Properties predicted by machine learning (not first-principles results):

| Compound | Functional | Remark | Result |
|---|---|---|---|
| R-3m Ba2PCl (10-14) on a R-3 MgTiO3 (10-14) substrate, fit 3 | ML-r2SCAN+rVV10 with HSE06 band edges | - | valence-band edge of Ba2PCl above that of MgTiO3 3.6 eV |
| P42/mnm TiO2(110) on P42/mnm GeO2(100) | ML-r2SCAN+rVV10 with HSE06 band edges | - | valence-band edge of TiO2 above that of GeO2 0.6 eV |
| P63mc BeO (0001)A on a Pnna BiNbO4 (010) substrate | ML-r2SCAN+rVV10 with HSE06 band edges | - | valence-band edge of BeO above that of BiNbO4 -1.3 eV |
| P4/nmm NdOCl (001) on a P63mc GaN (11-20) substrate | ML-r2SCAN+rVV10 with HSE06 band edges | 4f levels left out | valence-band edge of NdOCl above that of GaN -1.7 eV |
| Pnma SrCaSn(101) on I-42m Cu2WS4(001) | ML-r2SCAN+rVV10 with HSE06 band edges | - | valence-band edge of SrCaSn above that of Cu2WS4 1.6 eV |
| P63mc InN (10-10) on a P4mm BaTiO3 (110) substrate | ML-r2SCAN+rVV10 with HSE06 band edges | - | valence-band edge of InN above that of BaTiO3 1.8 eV |
| Pm-3m TlCl(110) on I-42d MgGeP2(001) | ML-r2SCAN+rVV10 with HSE06 band edges | - | valence-band edge of TlCl above that of MgGeP2 -1.3 eV |
| C2/m Al2O3 (100) on a P21/c La2Si2O7 (001) substrate | ML-r2SCAN+rVV10 with HSE06 band edges | - | valence-band edge of Al2O3 above that of La2Si2O7 0.2 eV |
| P63mc CdSe(11-20) on Pa-3 RuTe2(100), fit 2 | ML-r2SCAN+rVV10 with HSE06 band edges | - | valence-band edge of CdSe above that of RuTe2 -0.3 eV |
| P2/c ScNbO4 (110) on a F-43m BeSe (110) substrate | ML-r2SCAN+rVV10 with HSE06 band edges | - | valence-band edge of ScNbO4 above that of BeSe -3.3 eV |
| P-4m2 AlGaAs2(100) [zincblende (110)] on F-43m LiZnP(110) | ML-r2SCAN+rVV10 with HSE06 band edges | - | valence-band edge of AlGaAs2 above that of LiZnP 0.0 eV |
| Pm-3m SrTiO3(100) on Fddd Ag2SO4(011) | ML-r2SCAN+rVV10 with HSE06 band edges | - | valence-band edge of SrTiO3 above that of Ag2SO4 0.0 eV |
| Fm-3m SnTe(100) on Pca21 PtGeSe(010) | ML-r2SCAN+rVV10 with HSE06 band edges | - | valence-band edge of SnTe above that of PtGeSe 0.8 eV |
| Fm-3m Rb2PbCl6 (110) on a Fm-3m Rb2Te (111) substrate | ML-r2SCAN+rVV10 with HSE06 band edges | - | valence-band edge of Rb2PbCl6 above that of Rb2Te -2.1 eV |
| R-3m AgScO2 (01-12) on a P21/m PbTi3O7 (001) substrate | ML-r2SCAN+rVV10 with HSE06 band edges | - | valence-band edge of AgScO2 above that of PbTi3O7 0.1 eV |
| I-42d CuBS2 (101) on a R-3m CaCN2 (01-12) substrate | ML-r2SCAN+rVV10 with HSE06 band edges | - | valence-band edge of CuBS2 above that of CaCN2 1.1 eV |
| P21/m HfS3 (001) on a Fm-3m MgO (100) substrate | ML-r2SCAN+rVV10 with HSE06 band edges | - | valence-band edge of HfS3 above that of MgO -0.2 eV |
| I-4 ZnGa2S4 (100) on a P3221 SiO2 (10-11) substrate, fit 2 | ML-r2SCAN+rVV10 with HSE06 band edges | - | valence-band edge of ZnGa2S4 above that of SiO2 2.7 eV |
| F-43m CdTe (110) on an I-4m2 KGa3 (112) substrate | ML-r2SCAN+rVV10 with HSE06 band edges | - | valence-band edge of CdTe above that of KGa3 -1.0 eV |
| Pm-3m CsBr (110) on a F-43m AlSb (110) substrate | ML-r2SCAN+rVV10 with HSE06 band edges | - | valence-band edge of CsBr above that of AlSb -3.0 eV |
| P42/mnm TiO2 (100) on a P21/m PbTi3O7 (001) substrate | ML-r2SCAN+rVV10 with HSE06 band edges | - | valence-band edge of TiO2 above that of PbTi3O7 -0.6 eV |
| I-42m Cu2ZnGeSe4 (001) on a R-3m NaInS2 (10-14) substrate | ML-r2SCAN+rVV10 with HSE06 band edges | - | valence-band edge of Cu2ZnGeSe4 above that of NaInS2 1.5 eV |
| Fm-3m PbSe(100) on I-43d Th3P4(100), fit 2 | ML-r2SCAN+rVV10 with HSE06 band edges | - | valence-band edge of PbSe above that of Th3P4 0.0 eV |
| Fm-3m BaF2 (110) on a Pnma Sr2Sn (001) substrate | ML-r2SCAN+rVV10 with HSE06 band edges | - | valence-band edge of BaF2 above that of Sr2Sn -7.1 eV |